Machine-learning estimates, not calculations

With ML-predicted r2SCAN+rVV10, we obtain for Pm-3m TiIr3(110) on Fm-3m CdF2(110) (remark: this method failed a lab check: work of separation) an interfacial work of separation of 1.98 J/m^2.